A fitted model's guesses for materials that may not exist:

ML-DFT-r2SCAN gives Lu4SiGe2O12 [C2/m] (temperature: 300) a mean κ_lat at room temperature with no phonon–isotope scattering (r2SCAN phonon BTE) of 9.7 W/(m K). ML-DFT-HSE06 predicts that an O vacancy in Fe₆PtGe₂O₉ [No. 225] (remark: further charges may be stable) has a (+/0) charge transition level above the VBM of 0.88 eV. ML-DFT-r2SCAN predicts that Mg3Sc8Ga5NiPt4 [P63/mmc] has a compression modulus of 103 GPa. ML-r²SCAN+rVV10 predicts that a-Ga₂O₃–Al₂O₃–GeO₂ (60 mol% Ga₂O₃, 13.9 mol% Al₂O₃, 26.1 mol% GeO₂) (remark: a learned potential made the glass) has an energy of formation ΔEf of -2.14 eV per atom. ML-r²SCAN+rVV10 predicts that PbS2 [Pa-3] has an effective hole mass of 0.294 mₑ. ML-DFT-HSE06 predicts that a W-on-Te antisite defect in WCrTeO₆ [No. 18] (remark: further charges may be stable) has a (+/0) charge transition level above the VBM of 2.47 eV. ML-DFT-HSE06 predicts that the K₂RbSbCl₆(112̄0) surface [No. 146] (from the bulk band edges) has an IP of 6.49 eV. ML-r²SCAN with hybrid band edges gives a film of a-Lu₀.₇La₀.₃O₁.₅ on 4H-SiC (remark: a learned potential made the glass; this method failed a lab check) a ΔEc (Lu₀.₇La₀.₃O₁.₅ relative to 4H-SiC) of 0.05 eV.